* monoclinic Ni3P2O8 (space group No. 14): ML-r2SCAN+U+rVV10 G-modulus 64 GPa
* GaN/Mg0.1875Zn0.8125O heterojunction (substrate: ZnO(10−10)): ML-HSE06 with spin–orbit coupling (remark: this method failed a lab check) ΔE_v (first layer relative to the second layer) 0.15 eV
* triclinic Mo2Tl2CeNaBr14Cl (space group No. 2), calculated at 300 K: ML-r2SCAN+U+rVV10 monoisotopic lattice thermal conductivity 0.321 W m-1 K-1
* monoclinic hafnium titanium carbide (Hf5TiC6) (space group No. 12), (001) face: ML-r2SCAN surface energy 3.03 J/m2
* CsNH2TeO3 (space group Pnma): ML-HSE06 estimated band gap 4.74 eV
* triclinic Ga3SrRb2As3O2 (space group No. 2), neutral gallium monovacancy, under gallium-rich conditions: ML-r2SCAN formation energy E_f 3.52 eV
* tetragonal cadmium zinc titanium telluride (Cd8Zn23TiTe32) (space group No. 111): ML-r2SCAN+rVV10 formation enthalpy -0.50 eV atom⁻¹
* SrPtF6 (space group R-3): ML-r2SCAN static dielectric constant κ 5.11
* monoclinic GaNbO8Se2 (space group No. 14), oxygen self-interstitial, at the defect's most favorable μ limit: ML-r2SCAN with HSE06 band edges (remark: further charges may be stable) defect formation enthalpy with the Fermi energy at midgap 1.99 eV
* bilayer ThSe2: ML-r2SCAN+rVV10 (remark: this method failed a lab check) work of adhesion (W_ad) 0.309 J/m2
* monoclinic Zn7AlMn11MgY (space group No. 12): ML-r2SCAN estimated band gap 0.00 eV
* Si0.88Zr0.12O1.085N0.61 glass: ML-r2SCAN+rVV10 (remark: a learned potential made the glass) Young modulus 126 GPa